Within ML-DFT-r2SCAN, MnTiWO6 (P-31c) is found to have a highest zone-center longitudinal optical phonon frequency of 786 cm-1.